Surrogate-model predictions

Cr₃C (010) [Pnma] grown on VIr₃ (111) [Pm-3m] by surrogate r2SCAN+rVV10 => work of separation per unit area 6.15 J/m2
niobium phosphide (001) [I4₁md] grown on manganese(II) fluoride (100) [P4₂/mnm] by surrogate r2SCAN+rVV10 (remark: this method failed a lab check: work of separation) => work of separation per unit area 2.07 J/m2
palladium (111) [Fm-3m] grown on bismuth telluride (0001) [R-3m] by surrogate r2SCAN+rVV10 (remark: this method failed a lab check: work of separation) => work of separation per unit area 1.64 J/m2
P63/mmc Ti3AlC2(0001) on C2/c CaAl4O7(100) by surrogate r2SCAN+rVV10 (remark: this method failed a lab check: work of separation) => work of separation per unit area 2.28 J/m2